Cu2MgTiO4 in P2/m by ML-HSE → electronic part of the relative permittivity (εel) 5.26
ZrInSn in Cmcm, (010) surface plane by ML-r²SCAN → electron work function 3.95 eV
GeC in P6_3mc by ML-r²SCAN → mh* 0.84 m_0
ZnSe in F-43m, Se_i center by ML-r2SCAN+rVV10 with HSE06 band edges (remark: further charges may be stable) → (+1/0) CTL above the VBM 0.48 eV
ZnSnAsP in I2_12_12_1, Gd_Zn center by ML-r2SCAN with HSE06 band edges (remark: further charges may be stable; 4f levels left out) → (0/-1) CTL above the VBM 1.30 eV
In0.25Ga0.75N/Mg0.125Cd0.25Zn0.625O heterojunction grown on Mg0.3125Zn0.6875O(0001) by ML-HSE06 + spin-orbit coupling (remark: this method failed a lab check) → hole barrier from In0.25Ga0.75N into Mg0.125Cd0.25Zn0.625O 0.17 eV
ordered InAgTe0.6SeS0.4 in P2_12_12_1 by ML-HSE → predicted band gap 1.06 eV
film of FeSe2(010) [Pnnm] on GaAs(100) [F-43m], coincidence cell 4 by ML-r2SCAN+rVV10 (remark: this method failed a lab check) → work of interfacial separation 1.18 J/m²
β-Al1.5In0.25Ga0.25O3/β-AlGaO3 heterojunction grown on β-Al1.5Ga0.5O3(010) by an ML model of a dielectric-dependent hybrid + spin-orbit coupling (remark: this method failed a lab check) → electron barrier from β-Al1.5In0.25Ga0.25O3 into β-AlGaO3 0.21 eV
Ba6Ni6SnPd2O15 in P-1 by ML-HSE → electronic part of the relative permittivity (εel) 4.75
Co-P-Fe metallic glass (17 at.% P and 16 at.% Fe, balance Co) by ML-r²SCAN (remark: a learned potential made the glass) → mass density 8.05 g/cc
IrSnP in Fddd by ML-r²SCAN → unscreened plasma frequency 3.39 eV
GaN covered by a-La2Zr2O7 by ML-r2SCAN with hybrid band edges (remark: a learned potential made the glass; this method failed a lab check) → conduction-edge offset (La2Zr2O7 relative to GaN) 1.67 eV
PdAl2Cl8 in C2/c by ML-r2SCAN+U+rVV10 (remark: without LO-TO splitting) → ω_max(Γ) 555 cm⁻¹
MgNbFe4 in F-43m, (100) surface plane by ML-r²SCAN → γ_surf 2.34 J/m²
TiNi9Ge2 in P-3m1 by ML-GGA-PBEsol → bulk modulus B0 221 GPa